SrMgHg₂Te₄ (R3m, #160); ML-r2SCAN+rVV10; gap slope with pressure 38 meV/GPa
RhSbS (P2₁3, #198); ML-r2SCAN; distance to the next conduction band 0.00 eV
Fm-3m TbN(100) on F-43m InP(100); ML-r2SCAN+rVV10; interface dipole -1.47 eV
ZnP₂O₆ (C2/c, #15); ML-r2SCAN; electron density of states mass 0.49 m_e
Rh₂CoFeO₆ (R3̄, #148); ML-r2SCAN+U; distance to the next valence band of its spin 0.010 eV
Pd8SbP2 (C2/m); ML-r2SCAN; states at Fermi level 0.340 per eV per atom
Sc4Pd3Cu (P4/mmm); ML-r2SCAN; mean sound speed 2.83 km/s
ZrV₄B₆ (Cmmm, #65); ML-r2SCAN; Debye temperature 968 K